To the reader: each result here is what a machine-learned model estimates the named functional would give, not a calculation or measurement. Some random noise has been added.

We consider Sn on the Ge sublattice located at the Ge(110)/Hf boundary (remark: an idealized interface), for which the ML-estimated r2SCAN segregation energy (energy change on moving the dopant from inside the semiconductor to its most stable interface site) is -0.6 eV.
Result for one Zr atom in place of a host Sr atom and an extra Pd atom between lattice sites in adjacent positions in the SrTiO3 (I4/mcm) lattice, ML-estimated HSE06 level, binding energy (separated minus paired, all defects neutral): about 2.1 eV.
The ML-estimated HSE06 data give the binding energy for Mn at an interstitial site as a nearest neighbour of Na substituting for In in InGaZnO4 (remark: all defects neutral) as 4.8 eV.
Applied to an extra Au atom between lattice sites at the V/Si(110) interface (remark: an idealized interface), ML-estimated r2SCAN gives the interfacial segregation energy as about -1.8 eV.
